| Crystal | Theory | Remark | WF_eff [eV] |
|---|---|---|---|
| WLa/amorphous SiO2 stack | ML-r2SCAN meta-GGA | a learned potential made the glass; this method failed a lab check | 3.05 |
| crystalline W3VN4/amorphous Al2O3 stack, with 2 interfacial O atoms per nm² | ML-r2SCAN meta-GGA | a learned potential made the glass; this method failed a lab check | 4.38 |
| Y3Ag/amorphous HfO2 stack | ML-r2SCAN meta-GGA | a learned potential made the glass; this method failed a lab check | 3.30 |
| Nb3Sb on amorphous SiO2 | ML-r2SCAN meta-GGA | a learned potential made the glass; this method failed a lab check | 4.24 |
| Y3Pt/amorphous HfO2 stack | ML-r2SCAN meta-GGA | a learned potential made the glass; this method failed a lab check | 3.28 |
| WN/amorphous HfSiO4 stack | ML-r2SCAN meta-GGA | a learned potential made the glass; this method failed a lab check | 4.44 |
| ZrOs on amorphous HfO2 | ML-r2SCAN meta-GGA | a learned potential made the glass; this method failed a lab check | 3.63 |
| Ag3Re on amorphous SiO2 | ML-r2SCAN meta-GGA | a learned potential made the glass; this method failed a lab check | 3.96 |
| Pt3Ag/amorphous ZrO2 stack, with 4.5 interfacial O atoms per nm² | ML-r2SCAN meta-GGA | a learned potential made the glass; this method failed a lab check | 5.78 |
| Ta3Bi on amorphous HfSiO4 | ML-r2SCAN meta-GGA | a learned potential made the glass; this method failed a lab check | 4.40 |
| CaZn/amorphous Al2O3 stack, with 7 interfacial O atoms per nm² | ML-r2SCAN meta-GGA | a learned potential made the glass; this method failed a lab check | 3.44 |
| crystalline HfV/amorphous ZrO2 stack | ML-r2SCAN meta-GGA | a learned potential made the glass; this method failed a lab check | 3.60 |
| largely disordered SrRu/amorphous Al2O3 stack | ML-r2SCAN meta-GGA | a learned potential made the glass; this method failed a lab check | 3.19 |
| Ir3V/amorphous ZrO2 stack, with 7 interfacial O atoms per nm² | ML-r2SCAN meta-GGA | a learned potential made the glass; this method failed a lab check | 5.41 |
| crystalline Hf3ZrN4 on amorphous ZrO2 | ML-r2SCAN meta-GGA | a learned potential made the glass; this method failed a lab check | 3.46 |
| CoTa on amorphous HfO2 | ML-r2SCAN meta-GGA | a learned potential made the glass; this method failed a lab check | 3.86 |
| largely disordered Zr3Ca on amorphous HfO2 with 2 O/nm² between them | ML-r2SCAN meta-GGA | a learned potential made the glass; this method failed a lab check | 3.40 |
| largely disordered Cd/amorphous HfSiO4 stack, with 7 interfacial O atoms per nm² | ML-r2SCAN meta-GGA | a learned potential made the glass; this method failed a lab check | 5.07 |
| AuRe/amorphous HfSiO4 stack | ML-r2SCAN meta-GGA | a learned potential made the glass; this method failed a lab check | 4.74 |
| Zr3W/amorphous Al2O3 stack, with 2 interfacial O atoms per nm² | ML-r2SCAN meta-GGA | a learned potential made the glass; this method failed a lab check | 3.66 |
| largely disordered NbTl/amorphous HfSiO4 stack | ML-r2SCAN meta-GGA | a learned potential made the glass; this method failed a lab check | 4.17 |
| crystalline Ni3Ag on amorphous Al2O3 with 7 O/nm² between them | ML-r2SCAN meta-GGA | a learned potential made the glass; this method failed a lab check | 6.10 |
| Hf3Al on amorphous HfO2 with 2 O/nm² between them | ML-r2SCAN meta-GGA | a learned potential made the glass; this method failed a lab check | 3.56 |
| crystalline Al3Au/amorphous ZrO2 stack | ML-r2SCAN meta-GGA | a learned potential made the glass; this method failed a lab check | 3.59 |
| Ni3Zn/amorphous Al2O3 stack | ML-r2SCAN meta-GGA | a learned potential made the glass; this method failed a lab check | 4.21 |
| In3Mo/amorphous HfSiO4 stack | ML-r2SCAN meta-GGA | a learned potential made the glass; this method failed a lab check | 4.23 |
| CaSn/amorphous SiO2 stack | ML-r2SCAN meta-GGA | a learned potential made the glass; this method failed a lab check | 3.07 |
| largely disordered HfTa/amorphous SiO2 stack | ML-r2SCAN meta-GGA | a learned potential made the glass; this method failed a lab check | 3.70 |
| Mg3Ir on amorphous HfO2 with 7 O/nm² between them | ML-r2SCAN meta-GGA | a learned potential made the glass; this method failed a lab check | 3.61 |
| crystalline W3Ir on amorphous HfSiO4 | ML-r2SCAN meta-GGA | a learned potential made the glass; this method failed a lab check | 4.60 |
| crystalline Cd/amorphous ZrO2 stack | ML-r2SCAN meta-GGA | a learned potential made the glass; this method failed a lab check | 3.89 |
| TiSi on amorphous SiO2 | ML-r2SCAN meta-GGA | a learned potential made the glass; this method failed a lab check | 3.99 |